Estimates, from a fitted model

# ML-estimated heat of formation [eV/atom]; ML-estimated thermal conductivity [W m⁻¹ K⁻¹]; ML-estimated average atomic volume [Å³]; ML-estimated melting point [kelvin]; ML-estimated bulk modulus [GPa]
Ca5Br2O4 = -3.10 3.96 18.20 1981 68
HfCo3 = -0.31 31.1 12.90 1681 179
Be2N (No. 225) = -0.92 62 7.07 2100 182
Pd14Si19 = -0.43 32.6 15.24 1221 148
Sr12As6SO6 = -2.13 1.47 24.9 1794 53
HgCs4Cl6 (No. 167) = -1.89 0.354 36.1 749 12.9
Fe4S = -0.14 3.79 12.52 1291 137
TaAsF8 = -2.76 0.97 15.64 394 12.2
V2Y = 0.04 9.3 19.24 1509 88
Mn0.8Zn0.2As = -0.31 5.4 18.05 1125 57
Y3Sb4As = -1.03 8.4 26.2 1575 63
Cr2Sc3Eu3BaO16 = -3.14 2.48 13.43 1822 118
Co4K2SO8 = -1.62 2.35 14.33 1289 60
B5Nb3O15 = -2.73 6.8 11.48 1250 57
Mo0.66Ni0.34 = -0.04 20.2 13.90 1905 260
LuGaS4 = -1.31 1.75 21.4 1342 60